Output of a DFT surrogate for known or invented materials (not calculations)

[ML-DFT-r2SCAN] Ca₄In₅Si₃Pt₃ (Pmm2): quasi-static Q_LSPR (−ε_1/ε_2) at 633 nm = 0.03